Zr15Fe2Co6Pd (#87) by ML-r²SCAN -> Drude plasma frequency 1.94 eV
LiSb2Se4 (#44) by ML-r2SCAN+rVV10 -> Drude plasma frequency 3.10 eV
Ag45Pd8Pt4 (#139) by ML-r²SCAN -> Drude plasma frequency 5.91 eV
Ga3Al (#139) by ML-r²SCAN -> Drude plasma frequency 9.91 eV
Sr2Zn2Si3 (Cm) by ML-r²SCAN -> Drude plasma frequency 2.12 eV
Ca2PdZn2 (C2/c) by ML-r²SCAN -> Drude plasma frequency 3.82 eV
Na4Pt3Bi2 (#189) by ML-r²SCAN -> Drude plasma frequency 3.83 eV
Nb3AlNi8Sn8 (#6) by ML-r²SCAN -> Drude plasma frequency 2.43 eV
Li4Ag9Te2 (#147) by ML-r²SCAN -> Drude plasma frequency 3.60 eV
Ti3LaB2 (P63/mmc) by ML-r²SCAN -> Drude plasma frequency 3.18 eV
La3Ni6Au5 (#71) by ML-r²SCAN -> Drude plasma frequency 2.78 eV
VTi2AlN (#123) by ML-r²SCAN -> Drude plasma frequency 2.69 eV
Ba2AuPt3Ga4 (#115) by ML-r²SCAN -> Drude plasma frequency 4.24 eV
Ni9PtGe2 (#123) by ML-r²SCAN -> Drude plasma frequency 3.21 eV
LaPt2SnGe (#129) by ML-r²SCAN -> Drude plasma frequency 4.57 eV
SrPd2B2C (#139) by ML-r²SCAN -> Drude plasma frequency 3.74 eV